Learned estimates of DFT results for possibly hypothetical materials (not simulated directly):

Formula  Symmetry  Method  Reflectance below the gap
Sn2ZrO6  #136  ML-HSE06  0.112
Li3InSe3  C2/c  ML-HSE06  0.144
Ga4Ti3O12  P-1  ML-r2SCAN  0.147
Na3MoO3F3  #2  ML-HSE06  0.0472